Calculated results with some random noise added

| Compound | Symmetry | System | Functional | Remark | Result |
|---|---|---|---|---|---|
| zinc-blende SiGe | - | Sb$_{\mathrm{Si}}$-As$_{\mathrm{Si}}$ complex, atomically ordered alloy | approximate HSE06 | - | binding energy (positive if they attract) (Fermi level at mid-gap) -0.72 eV |
| HfSiO4 | I41/amd | N on O's site next to Ti on Hf's site | approximate HSE06 | - | binding energy (positive if they attract) (N_O(-1) + Ti_Hf(-2) → N_O–Ti_Hf(-3)) -1.35 eV |
| baddeleyite (zirconium oxide) | - | Mg$_{\mathrm{Zr}}$-Hf$_{\mathrm{Zr}}$ complex | approximate HSE06 | - | binding energy (positive if they attract) (Hf_Zr(0) + Mg_Zr(0) → Hf_Zr–Mg_Zr(0)) -0.1 eV |
| wurtzite AlN | P63mc | Hf on Al's site next to S on N's site | approximate HSE06 | - | binding energy (positive if they attract) (Hf_Al(+1) + S_N(+1) → Hf_Al–S_N(+2)) -0.6 eV |
| HZO | No. 7 | Sc$_{\mathrm{Hf}}$-Ga$_{\mathrm{Hf}}$ complex, atomically ordered alloy | approximate HSE06 | the host may rearrange around Ga_Hf–Sc_Hf(0) | binding energy (positive if they attract) (Ga_Hf(0) + Sc_Hf(0) → Ga_Hf–Sc_Hf(0)) 0.9 eV |
| hafnium dioxide | No. 29 | Zr$_{\mathrm{Hf}}$-C$_{\mathrm{O}}$ complex | approximate HSE06 | - | binding energy (positive if they attract) (C_O(+1) + Zr_Hf(0) → C_O–Zr_Hf(+1)) -0.06 eV |
| diamond cubic Si | Fd-3m | Ga on Si's site next to interstitial Co | approximate HSE06 | - | binding energy (positive if they attract) (Fermi level at the valence band's top) 0.63 eV |
| alpha-aluminium oxide | No. 167 | Zn$_{\mathrm{Al}}$-La$_{\mathrm{Al}}$ complex | approximate HSE06 | - | binding energy (positive if they attract) (La_Al(+1) + Zn_Al(0) → La_Al–Zn_Al(+1)) 0.93 eV |